| Crystal | Space group | Theory | Static dielectric constant |
|---|---|---|---|
| monoclinic USr2Cs3S6 | C2/m | ML-r2SCAN and r2SCAN+rVV10 | 9.9 |